Estimated by a model fitted to DFT

ML-estimated HSE06 predicts that the N interstitial and La occupying one Hf site on neighbouring sites in baddeleyite-type HfO2 (remark: shallow levels aren't counted) has a thermodynamic -1/-2 level above the valence band of 2.87 eV. estimated HSE06 gives the C_O-F_O pair in wurtzite BeO (remark: shallow levels aren't counted) a transition level for +4/+3 relative to the VBM of 0.85 eV. ML-estimated HSE06 gives a nearest-neighbor pair of an O_i interstitial and a Sn_Ga substitution in wurtzite GaN (space group P63mc) (remark: shallow levels aren't counted) a ε(+1/-1) above the valence band maximum of 2.06 eV. ML-predicted HSE06 predicts that a nearest-neighbor pair of a vacant N site and Ag on the Si site in beta-Si3N4 (remark: shallow levels aren't counted) has a transition level above valence band (-2/-3) of 4.87 eV. estimated HSE06 gives a complex of Ge substituting for C and S on the C site in 4H-SiC (remark: shallow levels aren't counted) a (+2/+1) level measured from the valence band maximum of 2.6 eV.